# Output of a DFT surrogate (not first-principles results)

compound, space group, case, functional, remark, result
Se₀.₅Zn₀.₂₇Te₀.₂₃ glass, -, -, ML-r²SCAN+rVV10, a learned potential made the glass, gravimetric density 4.99 g/cc
monoclinic Cs₂Pu₂O₇, #12, -, ML-r²SCAN+U, -, estimated band gap 1.11 eV
Ni2FeO4, Fd-3m, -, ML-r²SCAN+U, without LO-TO splitting, ω_max(Γ) 649 cm⁻¹
orthorhombic Ag₃PSe₄, #31, Feᵢ, "an ML model of the study of a defect (r²SCAN, against HSE06's band edges)", further charges may be stable, defect formation energy at mid-gap under the most favorable growth conditions 1.85 eV
monoclinic Y₄AlTe₂S, #10, -, ML-r2SCAN, -, Drude plasma frequency 3.13 eV
Hf3MoN6, Pnma, "(010) surface, from the bulk band edges", ML-r2SCAN, -, IP 5.86 eV
"aluminum silicon oxynitride glass (Si/(Al+Si) = 0.21, N/(N+O) = 0.13)", -, -, ML-r²SCAN with HSE06's shift, a learned potential made the glass; this method failed a lab check, estimated band gap energy by the Tauc method 5.40 eV
film of Zn(0001) (P6₃/mmc) on Ni₃Si(110) (Pm-3m), -, -, ML-r²SCAN+rVV10, this method failed a lab check, W_sep 3.70 J m⁻²
triclinic Ca₂TiSnSi₂O₁₀, #2, Li_Ca, ML-r²SCAN with HSE06 band edges, further charges may be stable, acceptor level (0/-) above Ev 1.48 eV
Nb₃Pt on ZrO₂, -, -, ML-r2SCAN, a learned potential made the glass, unrelaxed work of adhesion 3.27 J m⁻²
trigonal NaCu₂S₂, #164, -, ML-HSE06, -, estimated band gap 0.00 eV
tetragonal ordered BeGe₀.₅Si₀.₅As₂, #82, Fe_Ge, ML-r²SCAN with HSE06 band edges, further charges may be stable, acceptor level (0/-) above Ev 0.31 eV